Estimates, from a fitted model

Columns: ML-estimated band gap [eV]; ML-estimated θ_D [K]; ML-estimated thermal conductivity [W/m·K]
InPS (space group P2_1/c): 1.48 268 2.69
CsTa3(SO6)2: 3.94 316 2.37
CsLu7O11: 5.15 352 3.00
CsNaRh0.05S0.95: 2.41 186 0.73
Sr3AsN: 1.21 307 1.92
Te0.97Se0.03: 0.36 151 1.43
Sr3Ga2P4: 1.61 309 2.23
Sr0.2Ca0.8O: 6.27 568 8.1